Estimates for ideal, clean interfaces

crystal & functional & remark & work of separation [J/m²] \\
\hline
NbP (001)/NbGa₃ (001) & ML-estimated r2SCAN+rVV10 & - & 3.84 \\
Pd (111)/Nb₃Pt (110) & ML-estimated r2SCAN+rVV10 & - & 5.05 \\
Pt₂Si (101)/SnF₃ (111) & ML-estimated r2SCAN+rVV10 & this method failed a lab check: work of separation & 0.52 \\
CuAu (101) on a monazite-type LaPO₄ (001) substrate & ML-estimated r2SCAN+rVV10 & this method failed a lab check: a work of adhesion's change between two substrates & 0.7 \\
Ce (111) on a B-terminated aluminium diboride-type TaB₂ (0001) substrate & ML-estimated r2SCAN+rVV10 & this method has passed no lab check, and failed one on pairs that react & 4.81 \\
Ag₂F (10-10)/BaZrO₃ (110) & ML-estimated r2SCAN+rVV10 & this method failed a lab check: work of separation & 1.54 \\
Pm-3m BaMoO3(111) on P63/mmc Tc(10-11) & ML-estimated r2SCAN+rVV10 & - & 3.85 \\
CuAu(101) on Na2O(110) (antifluorite structure) & ML-estimated r2SCAN+rVV10 & this method failed a lab check: a work of adhesion's change between two substrates & 1.01 \\
CuZn(110) on V-ended V3Si(001) (A15 structure) & ML-estimated r2SCAN+rVV10 & this method has passed no lab check, and failed one on pairs that react & 3.28 \\
C2/m Ni3Sn4(100) on I41/amd CaCrO4(110) & ML-estimated r2SCAN+rVV10 & this method failed a lab check: work of separation & 1.09 \\
Ti (10-10)/Pt₅Se₄ (001) & ML-estimated r2SCAN+rVV10 & - & 3.65 \\
Fe₃Al₂Si₄ (021)/Ru (0001) & ML-estimated r2SCAN+rVV10 & - & 4.81 \\
PtCoO₂ (0001)/GaP (110) & ML-estimated r2SCAN+rVV10 & this method failed a lab check: work of separation & 3.82 \\
P63/m Nb3Se4(10-10) on Pm-3m LaMg(110) & ML-estimated r2SCAN+rVV10 & - & 1.66 \\
Zr₅Al₃C (0001)/AlAs (111)B & ML-estimated r2SCAN+rVV10 & this method failed a lab check: work of separation & 2.69 \\
Fm-3m PtSn2(110) on P4/mmm MnIr(101) & ML-estimated r2SCAN+rVV10 & - & 2.59 \\
Ni₃C (10-14)/Sc₅Si₃ (10-10) & ML-estimated r2SCAN+rVV10 & - & 4.34 \\
Fd-3m Ca2Ta2O7(100) on P42/nmc ZrO2(001) & ML-estimated r2SCAN+rVV10 & - & 1.57 \\
Hf(0001) on BeAl2O4(101) (olivine structure) & ML-estimated r2SCAN+rVV10 & this method failed a lab check: a work of adhesion's change between two substrates & 2.28 \\
P6/mmm TiB2(10-11) on F-43m InP(110) & ML-estimated r2SCAN+rVV10 & this method failed a lab check: work of separation & 1.75 \\
ErMg (100)/Ir₂Si (001) & ML-estimated r2SCAN+rVV10 & - & 4.18 \\
PtGe (001)/Bi₂GeO₅ (100) & ML-estimated r2SCAN+rVV10 & this method failed a lab check: work of separation & 1.27 \\
Ca₂PI (10-14)/KCl (110) & ML-estimated r2SCAN+rVV10 & - & 0.4 \\
trigonal SiO₂ (01-11)/Rb₂O (100) & ML-estimated r2SCAN+rVV10 & - & 0.86 \\